According to ML-r²SCAN+rVV10, Bi(0001) on top of N-terminated Ta2N(0001) (remark: this method failed a lab check) has a work of separation of 0.5 J/m². According to ML-r²SCAN, Rh3Au/amorphous HfSiO4 (remark: a learned potential made the glass) has a unrelaxed work of separation of 0.6 J/m². At the ML-r²SCAN level, cubic Hf2ZrGe3 [#199] shows a plasma frequency of 3.0 eV. At the ML-r²SCAN with HSE06 band edges level, a native Ag interstitial in monoclinic Ag2Ge4O9 [#12] (remark: further charges may be stable) shows a transition level above valence band (+1/0) of 2.4 eV. At the ML-HSE level, the S vacancy in orthorhombic Al5P3S3 [#25] (remark: further charges may be stable) shows a transition level above valence band (0/-1) of 2.0 eV. According to ML-HSE, PrSc3TiS8 [Pnma] has an electronic permittivity of 7.7. At the ML-r²SCAN+rVV10 level, non-crystalline As5Se45Te50 (remark: a learned potential made the glass) shows a Young's modulus of 17 GPa. At the ML-r²SCAN on a learned potential's paths level, In migration by the vacancy mechanism in TiV3In5O17 [P-1] (charge: 3, path: the easiest) shows a migration barrier of 2.0 eV.